Rough figures, taken from calculations and perturbed at random

monoclinic hafnium oxide, pair made of a Ti-on-Hf substitution and a Mg-on-Hf substitution by approximate HSE06 → complex binding energy for neutral pair from neutral constituents (> 0 is attractive) 0.19 eV